cubic Sn2Ta2O7 in Fd-3m; ML-r²SCAN+rVV10; K_0: 174 GPa
triclinic Hf4C2PbZn in P1; ML-DFT-r2SCAN; K_0: 134 GPa
cubic SnMoO4 in P213; ML-r²SCAN+U+rVV10; K_0: 26.9 GPa
rhombohedral MgCr2PdS6 in R3; ML-DFT-r2SCAN; K_0: 95 GPa